## Ag7Zn [Fm-3m, no. 225]
ML-r2SCAN results
formation energy: 0.00 eV per atom